AlGaAs2(110)/ZrIr3 interface / ML-r2SCAN with HSE06 band edges (remark: this method failed a lab check) / electron Schottky barrier: 0.76 eV
Zr2Pd on ZnSe(110) / ML-r2SCAN with HSE06 band edges (remark: this method failed a lab check) / electron Schottky barrier: 0.51 eV
AlN(000-1)/YPt3 interface / ML-r2SCAN with HSE06 band edges (remark: this method failed a lab check) / electron Schottky barrier: 2.87 eV
ScNi2 on GaN(0001) / ML-r2SCAN with HSE06 band edges (remark: this method failed a lab check) / electron Schottky barrier: 0.85 eV